Estimated by a model fitted to DFT

Task: estimate the surrogate r2SCAN+rVV10 result for Im-3m Fe(100) on top of P4/mbm Ta3B2(111).
Answer: interface separation energy 4.39 J/m²

Task: estimate the surrogate r2SCAN+rVV10 result for Pm-3m HfRu(110) on top of I4/mcm V5Si3(100).
Answer: interface separation energy 4.29 J/m²

Task: estimate the surrogate r2SCAN+rVV10 result for F-43m InAs(110) on C2/m MnPS3(001).
Answer: interface separation energy 0.23 J/m²

Q: What does surrogate r2SCAN+rVV10 give for Pm-3m BaNbO3(110) on top of Fm-3m Li2Te(110) (remark: this method failed a lab check: work of separation)?
A: The interface separation energy is 0.93 J/m².